Estimates, from a fitted model

Columns: ML-estimated coefficient of linear thermal expansion [10⁻⁶/K]; ML-estimated modulus of compression [GPa]; ML-estimated Debye temperature Θ_D [kelvins]; ML-estimated thermal conductivity k [W/(m K)]; ML-estimated ΔH_f [eV/atom]
BiHSO = 17.7 45.9 213 1.2 -0.75
NiRu2Yb = 10.4 176 250 19 -0.17
Co5SiB2 = 11.5 225 526 16 -0.34
Na2ZnGe2Te6 = 19.0 20.7 147 0.69 -0.45
H11PbSeSn6 (P-1) = 22.5 18.0 182 1.7 0.08
Na2O3 = 33.1 36.0 402 3.0 -1.07
KAl(WO4)2 = 12.2 42.0 315 2.7 -2.49
LaAgMg2 = 17.4 47.1 236 19 -0.24
MgAgN = 14.0 107 367 4.4 -0.29
Rb13Ga2 = 58.2 3.24 67.0 20 -0.01
Sn2AgSb3 = 17.3 52 192 14 -0.04
Lu1.99Yb0.01S3 = 7.8 76 265 3.9 -2.31
GdNaCrO5 = 14.8 64 355 2.2 -2.53
Cs3NaMo1.8W0.2O8 = 29.9 28.2 220 1.2 -2.24
CaZn8P6 = 13.6 74 367 3.0 -0.51
TlLu(WO4)2 = 9.1 121 286 2.1 -2.47
KI3Cl6 = 40.4 9.7 122 0.63 -0.67
Co10Cu15Sn = 15.2 154 364 44 0.05
SrCo2O4 = 9.4 126 418 5.1 -1.88
Sr0.94Cd0.5265Mn0.2835Te1.17O6 = 10.2 91 355 2.3 -1.80
Y0.95Sr0.05B6 = 6.0 166 697 41 -0.45
Rh3Si9Mo36C = 7.0 260 427 12 -0.25
ScFeNiO4 = 8.8 176 561 7.2 -2.37
Ti6AlSiN4 = 9.6 207 721 7.3 -1.49